Neural-network predictions for possibly hypothetical materials.

With an ML model of an optimally tuned hybrid, we obtain for Ge3N4 (P31c) a predicted Eg of 4.3 eV.
With ML-r2SCAN+rVV10 with HSE06 band edges, we obtain for the Zn(0001)–rhombohedral trifluoride-type AlF3(11−20) interface an electron barrier height of 1.3 eV.
Calculations on RbNdHgSe3 (Cmcm) (for T = 300 K) with ML-r2SCAN+rVV10 yield an isotopically pure lattice thermal conductivity of 0.8 W/(m K).
Calculations on the (10-11) surface of Cu3Si2Sb (P63/mmc) with ML-DFT (r2SCAN) yield a workfunction of 4.6 eV.
With ML-r2SCAN+rVV10 with HSE06 band edges, we obtain for MgGeAs2(100) (I-42d) on top of Ba3In2O6(001) (I4/mmm) an Ev(MgGeAs2) - Ev(Ba3In2O6) of 1.9 eV.
With ML-DFT (r2SCAN), we obtain for La2Ti3IrGe4 (P-4m2) a shear modulus of 54 GPa.
With ML-DFT (r2SCAN), we obtain for a film of largely disordered NiTa on a-HfO2 (remark: a learned potential made the glass; this method failed a lab check) an EWF of 3.9 eV.
Calculations on La2Pt3Si (Pmc21) with ML-DFT (r2SCAN) yield a shear modulus of 27 GPa.